Approximate values from a learned model (not first-principles results)

ML-r²SCAN run on Sr3WN4 (Pmn21) finished: mean lattice thermal conductivity with one isotope of each element at 300 K by the Boltzmann equation in r2SCAN = 6 W/(m K)
ML-r²SCAN run on MgAs (P-1), at 300 K finished: isotopically pure lattice thermal conductivity = 4 W/(m K)
ML-r²SCAN+rVV10 run on SnAu₂BaSeTe₃ (P1), at 300 K finished: isotopically pure lattice thermal conductivity = 0.5 W/(m K)
ML-r²SCAN+rVV10 run on AgCaSF (Pcca), at 300 K finished: isotopically pure lattice thermal conductivity = 1.3 W/(m K)
ML-r²SCAN run on UBeGa2SO10 (Pbcm), at 300 K finished: isotopically pure lattice thermal conductivity = 5 W/(m K)
ML-r²SCAN run on ordered Zn₀.₅Cd₀.₅S (Pna2₁), temperature: 300 finished: mean lattice thermal conductivity with one isotope of each element at 300 K by the Boltzmann equation in r2SCAN = 10 W/(m K)
ML-r²SCAN run on ScLa₃O₆ (Cmc2₁) finished: mean lattice thermal conductivity with one isotope of each element at 300 K by the Boltzmann equation in r2SCAN = 2.9 W/(m K)
ML-r²SCAN run on Mo₄Ga₂O₁₅ (P-4n2) finished: mean lattice thermal conductivity with one isotope of each element at 300 K by the Boltzmann equation in r2SCAN = 1.2 W/(m K)
ML-r²SCAN run on Na₂AgAsS₄ (I-42m) finished: mean lattice thermal conductivity with one isotope of each element at 300 K by the Boltzmann equation in r2SCAN = 0.5 W/(m K)
ML-r²SCAN+rVV10 run on CeTl₂Sb₂S₆ (C2/m), at 300 K finished: isotopically pure lattice thermal conductivity = 0.9 W/(m K)
ML-r²SCAN run on BiYCs₃Sb (Pccm), at 300 K finished: isotopically pure lattice thermal conductivity = 0.4 W/(m K)
ML-r²SCAN run on GaScLa₂O₆ (Cmcm) finished: mean lattice thermal conductivity with one isotope of each element at 300 K by the Boltzmann equation in r2SCAN = 4 W/(m K)
ML-r²SCAN+U run on TlNb₃Mn₃Pr₃O₂₀ (C2/c), at 300 K finished: isotopically pure lattice thermal conductivity = 2.9 W/(m K)
ML-r²SCAN run on Li₂NaSb (Pmmn), temperature: 300 finished: mean lattice thermal conductivity with one isotope of each element at 300 K by the Boltzmann equation in r2SCAN = 2.3 W/(m K)
ML-r²SCAN+U run on Cs2SrUAs4O15 (P-1), at 300 K finished: isotopically pure lattice thermal conductivity = 0.7 W/(m K)
ML-r²SCAN+D4 run on SiTeSe (Cm) finished: mean lattice thermal conductivity with one isotope of each element at 300 K by the Boltzmann equation in r2SCAN = 1.7 W/(m K)
ML-r²SCAN+U run on Nb₂Ni₄O₉ (P2), at 300 K finished: isotopically pure lattice thermal conductivity = 7 W/(m K)
ML-r²SCAN+U run on MnMgY₂O₆ (P2₁/c), at 300 K finished: isotopically pure lattice thermal conductivity = 7 W/(m K)
ML-r²SCAN+rVV10 run on Ge₃TeSe₂ (Cmc2₁), temperature: 300 finished: mean lattice thermal conductivity with one isotope of each element at 300 K by the Boltzmann equation in r2SCAN = 2.7 W/(m K)
ML-r²SCAN run on MgCN2 (I-42d), temperature: 300 finished: mean lattice thermal conductivity with one isotope of each element at 300 K by the Boltzmann equation in r2SCAN = 12 W/(m K)
ML-r²SCAN+rVV10 run on InAsTe₃ (Cmc2₁), at 300 K finished: isotopically pure lattice thermal conductivity = 1.2 W/(m K)
ML-r²SCAN run on Sr₇S₄O₁₉ (C2/m), at 300 K finished: isotopically pure lattice thermal conductivity = 1.0 W/(m K)
ML-r²SCAN+rVV10 run on Ga₂Os₅Si₆ (I4₁22), temperature: 300 finished: mean lattice thermal conductivity with one isotope of each element at 300 K by the Boltzmann equation in r2SCAN = 6 W/(m K)
ML-r²SCAN+U+rVV10 run on TlTiCl₅ (Cc), at 300 K finished: isotopically pure lattice thermal conductivity = 0.5 W/(m K)
ML-r²SCAN run on CrNdS₃ (Pnma), at 300 K finished: isotopically pure lattice thermal conductivity = 5 W/(m K)
ML-r²SCAN run on Ta₆La₂Ac₄Cl₆O₂₁ (Cm) finished: mean lattice thermal conductivity with one isotope of each element at 300 K by the Boltzmann equation in r2SCAN = 2.8 W/(m K)
ML-r²SCAN run on V₃Zr₂CsO₁₂ (P2₁3), at 300 K finished: isotopically pure lattice thermal conductivity = 0.9 W/(m K)
ML-r²SCAN+rVV10 run on ordered GeTe₀.₂Se₀.₈ (P4/ncc), at 300 K finished: isotopically pure lattice thermal conductivity = 2.4 W/(m K)
ML-r²SCAN run on Y₃H₃Sb₄ (I-43d), at 300 K finished: isotopically pure lattice thermal conductivity = 2.8 W/(m K)
ML-r²SCAN+rVV10 run on PtN₂O₆F₂ (P-3), at 300 K finished: isotopically pure lattice thermal conductivity = 3.0 W/(m K)
ML-r²SCAN+rVV10 run on ZnO₂F (C222₁), at 300 K finished: isotopically pure lattice thermal conductivity = 2.7 W/(m K)
ML-r²SCAN run on Tl2WO6 (P2/c), temperature: 300 finished: mean lattice thermal conductivity with one isotope of each element at 300 K by the Boltzmann equation in r2SCAN = 2.7 W/(m K)